A fitted model's guesses for known or invented materials

We ran ML-HSE06 + SOC on the In0.1875Ga0.8125As0.25Sb0.75/CdTe0.125S0.875 interface (substrate: InAs(110)) (remark: this method failed a lab check) and found that its electron barrier from the first layer into the second is -0.3 eV.
When a (801) slab of orthorhombic Mn2O (space group Pnma, No. 62) is calculated with ML-r2SCAN+rVV10, the work function is 3.8 eV.
When TiCu2Al on ZnO(000-1) is calculated with ML-r2SCAN with HSE06 band edges (remark: this method failed a lab check), the electron barrier is 0.2 eV.
We ran ML-r2SCAN and r2SCAN+rVV10 on triclinic GeBiF5 (space group P1, No. 1) and found that its static permittivity is 17.